Approximate values from a learned model for materials that may not exist

Al-site Si in hexagonal AlN [P63mc] was studied in ML-PBE0 (remark: further charges may be stable), where its (0/+1) CTL above the VBM equals 5.8 eV.

Within ML-r2SCAN meta-GGA, rhombohedral Sc6MnFeAg [R-3m] is found to have a formation energy of 0.0 eV/atom.

Within ML-r2SCAN+rVV10, a-HfO2–Ga2O3 (83 mol% HfO2, 17 mol% Ga2O3) (remark: a learned potential made the glass) is found to have a Young modulus of 140 GPa.

Within ML-r2SCAN meta-GGA, the (01-12) facet of rhombohedral Mg3Ni3In [R-3m] is found to have a vacuum work function of 3.8 eV.

hexagonal Sm (0001) deposited on tetragonal Ba2PbO4 (001) was studied in ML-r2SCAN+rVV10 with HSE06 band edges (remark: this method failed a lab check; 4f levels left out), where its barrier height ΦBn equals -0.3 eV.

Within ML-r2SCAN meta-GGA, a dilute W solute in Mg [P63/mmc] is found to have a solution energy referenced to the solute's elemental chemical potential of 2.1 eV.

Within ML-HSE06 + spin-orbit coupling, an In0.1875Al0.1875Ga0.625As/InxAl1−xAs (x = 0.5625) heterostructure on a (001) InAs0.5P0.5 substrate (remark: this method failed a lab check) is found to have a barrier height for electrons going from In0.1875Al0.1875Ga0.625As to In0.5625Al0.4375As of 0.2 eV.

monoclinic Hf3ZnSn3 [C2/m] was studied in ML-r2SCAN meta-GGA, where its estimated band gap equals 0.0 eV.

Within ML-r2SCAN meta-GGA, monoclinic FeIr2Ni [C2/m] is found to have a bare plasma frequency ωpl of 4.6 eV.

triclinic TlMgH5 [P1] was studied in ML-r2SCAN meta-GGA (remark: without LO-TO splitting), where its highest phonon wavenumber at q = 0 (without LO–TO splitting) equals 2119 cm-1.

Within ML-r2SCAN meta-GGA, C11H7ClN4O [P-1] (at 300 K) is found to have an isotopically pure lattice thermal conductivity of 1.8 W m-1 K-1.

Within ML-r2SCAN+rVV10, two-layer SnBi2S4 (remark: this method failed a lab check) is found to have a work of adhesion of 0.28 J/m2.

monoclinic K2Ag2Tl2TaVTe8 [P2] was studied in ML-r2SCAN meta-GGA, where its r2SCAN-calculated ε_inf equals 8.

LiNbN2 [Cm] was studied in ML-HSE06 hybrid DFT, where its high-frequency relative permittivity equals 8.

a-SiO2–SrO–Ta2O5–MgO (63.5 mol% SiO2, 27.1 mol% SrO, 4.2 mol% Ta2O5, 5.2 mol% MgO) was studied in ML-HSE06 hybrid DFT (remark: a learned potential made the glass), where its estimated Eg including tail states equals 5.4 eV.

Within ML-r2SCAN+rVV10, rhombohedral K2Pd2Sb [R-3m] is found to have an estimated band gap of 0.0 eV.